Approximate values: calculated results with some random noise added.

For a MoTe2/GeSe van der Waals heterostructure, approximate r2SCAN+rVV10 with HSE06 band edges gives the conduction-band offset (MoTe2 minus GeSe) as about -0.41 eV.
Approximate DFT (r2SCAN) energy of segregation to the interface from within In0.5Al0.5As for the In0.5Al0.5As/In0.5Ga0.5As(001) heterojunction with an interfacial F interstitial (1.44×10¹⁴ cm⁻²): -0.07 eV.
Turning to the PbSe(100) [Fm-3m]/GdInO3(10-10) [P6_3cm] interface, the approximate r2SCAN+rVV10 ideal work of separation amounts to about 1.3 J m-2.
The value we adopt for the approximate r2SCAN+rVV10 with HSE06 band edges conduction-band offset (PtS2 minus MoSTe) of PtS2 on MoSTe is -0.67 eV.
Approximate hybrid DFT (HSE06) predicts the binding energy of the complex for v_O^2+ + H_i^+ ⇌ (v_O–H_i)^3+ (energy released on pairing) for the H_i-v_O associate in sinoite (Si2N2O) (remark: v_O–H_i(+3) is lower with its parts further apart) to be about -1.6 eV.
This section concerns the Si_Sb-Ga_Sb associate in zinc-blende GaSb (remark: Ga_Sb(0) may not be converged), whose binding energy of the complex for neutral defects (energy released on pairing) in approximate hybrid DFT (HSE06) is 0.07 eV.
